a-Si32.1Mg7O40.2N20.7; ML-r2SCAN (remark: a learned potential made the glass); ΔE_f: -2.2 eV atom⁻¹
Ba3SrLa12Ti8S31 (Cmce); ML-r2SCAN+rVV10; estimated E_g: 0.1 eV
fluorite-structured SrF2(111) with a CuZn(110) overlayer; ML-r2SCAN+rVV10 (remark: this method failed a lab check); interfacial work of separation: 0.4 J m⁻²
HgCaSi2N4 (I-4), (1 0 0) face; ML-r2SCAN; specific surface energy: 1.7 J m⁻²
P63/mmc Cr2AlC(0001) on R-3c AlF3(0001); ML-r2SCAN+rVV10 with HSE06 band edges (remark: this method failed a lab check); electron barrier height: 3.2 eV
Mn5Mg2Pb (I4/mmm), (114) surface; ML-r2SCAN; adsorption energy of NH3 calculated with the r²SCAN functional: -0.9 eV
InAl (P4/mmm), (111) surface; ML-r2SCAN+rVV10; work function Φ: 4.0 eV
beta-tungsten, dilute Zr solute; ML-r2SCAN; impurity solution energy relative to its pure element: 0.5 eV
Ba2TaN3 (C2/c), tungsten atom occupying a tantalum lattice site; ML-DD-RSH-CAM (remark: further charges may be stable); trap level E_t − E_v (0/−): 3.4 eV
Ru5Ge (P-62m), (10-10) face; ML-r2SCAN; work function Φ: 4.7 eV
KLi2OsBr8 (P-1); ML-r2SCAN+rVV10; hole effective mass m_h*: 2.6 m_e
aluminum fluoride (R-3c), sulfur atom occupying a fluorine lattice site, under the most favorable growth conditions for the defect; ML-r2SCAN with HSE06 band edges (remark: further charges may be stable); midgap formation energy: 3.1 eV
La4Mg3Sn10 (Cmce); ML-r2SCAN; formation energy: -0.6 eV atom⁻¹
K4CdW3O12 (P-1), (102) surface; ML-r2SCAN; ionization potential (IP): 5.8 eV
monolayer SnSe on Pd(100); ML-r2SCAN+rVV10 with HSE06 band edges (remark: this method failed a lab check); electron barrier height: 0.6 eV
cadmium sulfide (P6_3mc), (11-20) face, from the bulk band edges; ML-HSE06; ionization potential (IP): 6.7 eV
amorphous Si17Ag59Se24; ML-r2SCAN+rVV10 (remark: a learned potential made the glass); volumetric mass density: 7.3 g/cm³
ScHfAl2 (Cmmm), (1 1 1) face; ML-RPBE; RPBE adsorption energy of NH: -1.4 eV
Ag(111)/LiF(100) Schottky contact; ML-r2SCAN+rVV10 with HSE06 band edges (remark: this method failed a lab check); electron barrier height: 5.6 eV
film of AgBr(100) on Rb2S(111); ML-r2SCAN+rVV10 with HSE06 band edges; valence-band edge of the film above that of the substrate: -0.4 eV
GaAsSb (Sb content 37.5%)/AlGaSb (Al content 18.75%) interface on a (001) GaAs substrate; ML-HSE06 + spin-orbit coupling (remark: this method failed a lab check); conduction-band edge of the second layer above that of the first layer: 0.0 eV
La3Y3MgSe4 (C2/m); ML-r2SCAN+rVV10; formation energy: -1.5 eV atom⁻¹
SnP2Se3O3 (R3); ML-r2SCAN and r2SCAN+rVV10; high-frequency relative permittivity: 5.1
Ti3Pt on top of ZnO(0001); ML-r2SCAN; interface energy per unit area: -4.4 J m⁻²
PtMg2 (P-3m1); ML-r2SCAN; estimated E_g: 0.0 eV
Mg5Ni3Ag2MoO12 (Cmcm); ML-r2SCAN; electron effective mass m*: 2.0 m_e
monolayer InSe supported on Mo(100); ML-r2SCAN+rVV10; unrelaxed separation energy per unit area: 4.8 J m⁻²
AgVO2(OH)2 (C2/c); ML-HSE06; high-frequency relative permittivity: 3.7
amorphous In51Si31Fe15B3 oxynitride with 15% N; ML-r2SCAN with HSE06's shift (remark: a learned potential made the glass; this method failed a lab check); estimated Tauc gap: 3.1 eV
Zn3SeS2 (F-43m); ML-HSEsol; high-frequency relative permittivity: 5.5
a-Ge2Pr2O7/Si interface; ML-r2SCAN with hybrid band edges (remark: a learned potential made the glass; this method failed a lab check; 4f levels left out); conduction band offset (CBO, the insulator minus the semiconductor): 1.4 eV